Estimates, from a fitted model

# ML-estimated bulk modulus [GPa]; ML-estimated melting point [kelvin]
Pr₀.₉₅Nd₀.₀₅ intermetallic: 29.7, 1200
Fe7.18Co2.82: 169, 1700
cubic V₄Ir₂O (vanadium iridium oxide) (Fd3̄m): 269, 2000
K2Sn0.8Ge0.2O2: 27.5, 960
Yb3ReO8: 163, 2100
Zr(WS₄)₂: 24.6, 1100
KCd(CO₂)₃: 46.2, 940
Y₂Se₃ (yttrium selenide): 55, 1900
RhP: 192, 1500
YbAlGa₃Sb₅ (ytterbium aluminum gallium antimonide): 57, 970
Cs₀.₉₅Rb₀.₀₅O₁.₈₇ (cesium rubidium oxide): 18.4, 720
Nb₂MgN (niobium magnesium nitride): 163, 2000
Ir2Se3: 133, 1600
FePd₅ intermetallic: 188, 1500
Gd3V2Si13: 118, 1600
Te₆Ge₁₁SnSe₆: 36.6, 800